ML-r2SCAN predicts that a-(TiO₂)₀.₇₅(GeO₂)₀.₁₉(SnO₂)₀.₀₆ (remark: a learned potential made the glass) has a static relative permittivity εr of 21.8.

ML-r2SCAN predicts that amorphous Ir54Si34B12 oxide (remark: a learned potential made the glass) has a static relative permittivity εr of 8.3.

ML-r2SCAN predicts that a-(B₂O₃)₀.₇₄(Ta₂O₅)₀.₁₈₃(TiO₂)₀.₀₇₇ (remark: a learned potential made the glass) has a static relative permittivity εr of 6.41.

ML-r2SCAN predicts that amorphous Ta73Fe27 oxide (remark: a learned potential made the glass) has a static relative permittivity εr of 18.3.

ML-r2SCAN predicts that amorphous 77.3WO₃·22.7B₂O₃ (remark: a learned potential made the glass) has a static relative permittivity εr of 8.6.

ML-r2SCAN gives amorphous 28.5Ga₂O₃·25.4La₂O₃·24.6BaO·21.5ZrO₂ (remark: a learned potential made the glass) a static relative permittivity εr of 17.8.

ML-r2SCAN gives amorphous 63CaO·25ZrO₂·12SiO₂ (remark: a learned potential made the glass) a static relative permittivity εr of 14.6.

ML-r2SCAN gives amorphous 37Ga₂O₃·42.5ZnO·20.5SiO₂ (remark: a learned potential made the glass) a static relative permittivity εr of 10.3.

ML-r2SCAN gives amorphous Si92Ge8 oxynitride with 5% N (remark: a learned potential made the glass) a static relative permittivity εr of 4.10.

ML-r2SCAN predicts that amorphous 78SiO₂·10.2Nb₂O₅·9ZrO₂·2.8La₂O₃ (remark: a learned potential made the glass) has a static relative permittivity εr of 6.92.

ML-r2SCAN gives amorphous 67.5SiO₂·27.8Ga₂O₃·4.6B₂O₃ (remark: a learned potential made the glass) a static relative permittivity εr of 5.97.

ML-r2SCAN predicts that a-Fe₆Si₈₅H₉ (mass density 2.337 g cm⁻³) (remark: a learned potential made the glass) has a static relative permittivity εr of 17.4.

ML-r2SCAN gives a-Ge₃₅N₃₅H₃₀ (at.%, mass density 2.465 g cm⁻³) (remark: a learned potential made the glass) a static relative permittivity εr of 9.2.

ML-r2SCAN predicts that a-Y₆₁N₂₄H₁₅ (mass density 2.062 g cm⁻³) (remark: a learned potential made the glass) has a static relative permittivity εr of 15.5.

ML-r2SCAN gives amorphous 69P₂O₅·24B₂O₃·7Na₂O (remark: a learned potential made the glass) a static relative permittivity εr of 4.86.

ML-r2SCAN predicts that a-Mg₉₄N₆ (mass density 2.439 g cm⁻³) (remark: a learned potential made the glass) has a static relative permittivity εr of 15.1.

ML-r2SCAN gives a-Ga₁₁Sb₂₃Te₄₀Se₂₆ (remark: a learned potential made the glass) a static relative permittivity εr of 31.2.

ML-r2SCAN gives a-(ZrO₂)₀.₈₄(HfO₂)₀.₁₆ (remark: a learned potential made the glass) a static relative permittivity εr of 23.5.

ML-r2SCAN predicts that a-Ga₆₈Sb₂₀Te₁₂ (remark: a learned potential made the glass) has a static relative permittivity εr of 24.2.

ML-r2SCAN gives a-Si₀.₅₁Sr₀.₄₉O₁.₃₅₇N₀.₁₀₂ (remark: a learned potential made the glass) a static relative permittivity εr of 9.5.

ML-r2SCAN predicts that a-Zr₀.₇₂Hf₀.₁₉Al₀.₀₉O₀.₈₉₇N₀.₇₀₅ (remark: a learned potential made the glass) has a static relative permittivity εr of 26.8.

ML-r2SCAN predicts that a-Si₀.₇₃Al₀.₂₇O₀.₇₄₆N₀.₇₄₆ (remark: a learned potential made the glass) has a static relative permittivity εr of 7.35.

ML-r2SCAN predicts that a-Sn₁₁Sb₂₅Se₆₄ (remark: a learned potential made the glass) has a static relative permittivity εr of 26.4.

ML-r2SCAN predicts that amorphous 46.8B₂O₃·24.8Sc₂O₃·11.9Al₂O₃·16.5HfO₂ (remark: a learned potential made the glass) has a static relative permittivity εr of 9.3.

ML-r2SCAN predicts that amorphous 42.1La₂O₃·41.3HfO₂·13.5Al₂O₃·3.2P₂O₅ (remark: a learned potential made the glass) has a static relative permittivity εr of 20.2.

ML-r2SCAN predicts that amorphous 43GeO₂·17.7Nb₂O₅·30.4ZnO·8.9Sc₂O₃ (remark: a learned potential made the glass) has a static relative permittivity εr of 14.0.

ML-r2SCAN gives amorphous 70.5HfO₂·19.7SiO₂·3.6B₂O₃·6.2ZrO₂ (remark: a learned potential made the glass) a static relative permittivity εr of 14.5.

ML-r2SCAN predicts that amorphous Y36Si32Na28Ba4 oxide (remark: a learned potential made the glass) has a static relative permittivity εr of 10.7.

ML-r2SCAN predicts that a-Al₀.₄₇Ga₀.₂₉Y₀.₂₄O₀.₆N₀.₆ (remark: a learned potential made the glass) has a static relative permittivity εr of 13.4.

ML-r2SCAN gives amorphous 37.3La₂O₃·41.3HfO₂·11.1Al₂O₃·10.3P₂O₅ (remark: a learned potential made the glass) a static relative permittivity εr of 17.9.

ML-r2SCAN predicts that a-(HfO₂)₀.₄₃(ZrO₂)₀.₃₉(GeO₂)₀.₁₈ (remark: a learned potential made the glass) has a static relative permittivity εr of 18.4.

ML-r2SCAN predicts that a-Si₀.₇₆Al₀.₂₄O₀.₈₆₃N₀.₆₇₈ (remark: a learned potential made the glass) has a static relative permittivity εr of 6.91.